Machine-learning estimates, not calculations

copper (Cu), vacancy-assisted diffusion of substitutional oxygen on copper sites; estimated r2SCAN meta-GGA; migration barrier: 0.64 eV
zircon-type ZrSiO4, pair made of a carbon-for-oxygen substitution and a lutetium-for-silicon substitution; ML-predicted HSE06 hybrid DFT (remark: shallow levels aren't counted); transition level (5+/3+) above E_v: 2.29 eV
cassiterite (tin dioxide), pair made of a nitrogen-for-oxygen substitution and the chlorine interstitial; ML-estimated HSE06 hybrid DFT; complex binding energy for (N_O–Cl_i)^{1+} from N_O^{0} + Cl_i^{1+} (energy released on pairing): 0.39 eV
cubic BAs (F-43m), C on B's site next to In on B's site; ML-estimated HSE06 hybrid DFT (remark: shallow levels aren't counted); acceptor level (0/1-) above E_v: 1.59 eV
zinc oxide (ZnO), pair made of an arsenic-for-oxygen substitution and the beryllium interstitial; surrogate HSE06 hybrid DFT; complex binding energy for (As_O–Be_i)^{2+} from As_O^{0} + Be_i^{2+} (energy released on pairing): 0.45 eV
hexagonal lanthanum oxide (P-3m1, trigonal), pair made of a carbon-for-oxygen substitution and a hafnium-for-lanthanum substitution; estimated HSE06 hybrid DFT (remark: shallow levels aren't counted); transition level (3+/1+) above E_v: 2.98 eV
bixbyite indium oxide, pair made of a molybdenum-for-indium substitution and a sulfur-for-oxygen substitution; estimated HSE06 hybrid DFT (remark: shallow levels aren't counted); transition level (5+/3+) above E_v: 0.69 eV
germanium (Ge), pair made of a substitutional gallium atom and a substitutional tellurium atom; surrogate HSE06 hybrid DFT; complex binding energy for (Ga_Ge–Te_Ge)^{1+} from Ga_Ge^{1-} + Te_Ge^{2+} (energy released on pairing): 0.83 eV
wurtzite beryllium oxide, pair made of a silver-for-beryllium substitution and the carbon interstitial; surrogate HSE06 hybrid DFT; complex binding energy for (Ag_Be–C_i)^{0} from Ag_Be^{1-} + C_i^{1+} (energy released on pairing): 1.71 eV
disilicon dinitride oxide (Si2N2O) (Cmc2_1, orthorhombic), pair made of a tin-for-silicon substitution and the chromium interstitial; ML-HSE06 hybrid DFT; complex binding energy for (Sn_Si–Cr_i)^{1-} from Sn_Si^{1-} + Cr_i^{0} (energy released on pairing): 1.78 eV
CuAu-type InGaAs2, pair made of a chlorine-for-arsenic substitution and a selenium-for-arsenic substitution, chemically ordered alloy; ML-estimated HSE06 hybrid DFT; complex binding energy for neutral defects (energy released on pairing): 0.22 eV
gallium arsenide (GaAs), pair made of a hafnium-for-gallium substitution and a tin-for-gallium substitution; surrogate HSE06 hybrid DFT (remark: shallow levels aren't counted); transition level (2+/0) above E_v: 1.34 eV
romarchite (tin monoxide), pair made of an iron-for-tin substitution and a hafnium-for-tin substitution; estimated HSE06 hybrid DFT; complex binding energy for (Fe_Sn–Hf_Sn)^{0} from Fe_Sn^{0} + Hf_Sn^{0} (energy released on pairing): 0.13 eV
cadmium telluride (CdTe), pair made of an iodine-for-tellurium substitution and a sodium-for-cadmium substitution; estimated HSE06 hybrid DFT; complex binding energy for E_F at the VBM (energy released on pairing): 0.62 eV
gallium nitride (GaN), pair made of a titanium-for-gallium substitution and the beryllium interstitial; ML-HSE06 hybrid DFT; complex binding energy for (Ti_Ga–Be_i)^{3+} from Ti_Ga^{1+} + Be_i^{2+} (energy released on pairing): -0.85 eV
cubic yttrium oxide, pair made of a barium-for-yttrium substitution and the hydrogen interstitial; ML-HSE06 hybrid DFT; complex binding energy for (Ba_Y–H_i)^{1+} from Ba_Y^{0} + H_i^{1+} (energy released on pairing): 0.22 eV
silicon carbide (SiC) (F-43m, cubic), gold hopping between interstitial positions, 3C, -1 charge state; ML-r2SCAN meta-GGA; migration barrier: 1.81 eV
hafnium oxide (HfO2) (Pca2_1, orthorhombic), nitrogen hopping between interstitial positions, polar orthorhombic, +3 charge state; ML-r2SCAN meta-GGA; migration barrier: 0.94 eV
indium phosphide (InP), pair made of an aluminum-for-indium substitution and a selenium-for-phosphorus substitution; estimated HSE06 hybrid DFT; complex binding energy for E_F at the CBM (energy released on pairing): -0.05 eV
α-Al2O3 (R-3c), N on O's site next to interstitial Cr; ML-HSE06 hybrid DFT (remark: shallow levels aren't counted); double acceptor level (1-/2-) above E_v: 7.97 eV
monoclinic ZrO2 (P21/c), Sb on Zr's site next to interstitial F; ML-HSE06 hybrid DFT; complex binding energy for neutral defects (energy released on pairing): 2.87 eV
zincblende zinc sulfide (F-43m, cubic), pair made of a niobium-for-zinc substitution and the zinc self-interstitial; surrogate HSE06 hybrid DFT (remark: shallow levels aren't counted); acceptor level (0/1-) above E_v: 3.01 eV
TiC (Fm-3m), Ru migration by the vacancy mechanism, rock-salt, on C's site, paired with a vacancy of C; ML-estimated r2SCAN meta-GGA; migration barrier: 4.78 eV
cubic diamond (carbon), pair made of a substitutional gold atom and the chlorine interstitial; ML-predicted HSE06 hybrid DFT (remark: shallow levels aren't counted); donor level (1+/0) above E_v: 1.05 eV
2H-WS2 (P63/mmc), Al on W's site next to Ti on W's site; ML-estimated HSE06 hybrid DFT; complex binding energy for (Al_W–Ti_W)^{1-} from Al_W^{1-} + Ti_W^{0} (energy released on pairing): 0.14 eV
silicon (Si), pair made of a substitutional platinum atom and the manganese interstitial; ML-predicted HSE06 hybrid DFT; complex binding energy for E_F at the CBM (energy released on pairing): 1.46 eV
alpha-quartz SiO2 (P3221), Nb on Si's site next to Sr on Si's site; ML-estimated HSE06 hybrid DFT; complex binding energy for E_F at the CBM (energy released on pairing): -0.92 eV
cuprous oxide (Cu2O) (Pn-3m, cubic), iodine hopping between interstitial positions, cuprite, +1 charge state; estimated r2SCAN meta-GGA; migration barrier: 0.39 eV
alpha-calcium fluoride, pair made of a niobium-for-calcium substitution and a selenium-for-fluorine substitution; estimated HSE06 hybrid DFT; complex binding energy for (Nb_Ca–Se_F)^{2+} from Nb_Ca^{2+} + Se_F^{0} (energy released on pairing): 2.15 eV
aluminum arsenide (AlAs), pair made of a selenium-for-arsenic substitution and the chromium interstitial; estimated HSE06 hybrid DFT; complex binding energy for neutral defects (energy released on pairing): 0.36 eV
gallium phosphide (GaP), pair made of a fluorine-for-phosphorus substitution and an indium-for-gallium substitution; estimated HSE06 hybrid DFT; complex binding energy for neutral defects (energy released on pairing): 0.69 eV
rutile GeO2 (P42/mnm), Sb on Ge's site next to Zn on Ge's site; ML-estimated HSE06 hybrid DFT (remark: shallow levels aren't counted); donor level (1+/0) above E_v: 0.44 eV